Surrogate-model predictions

| crystal | space group | case | theory | remark | ε(+1/0) referenced to the valence band edge [eV] |
|---|---|---|---|---|---|
| HfO2 | Pca21 | O monovacancy adjacent to a single W atom replacing Hf | ML-estimated HSE06 | shallow levels aren't counted | 3.77 |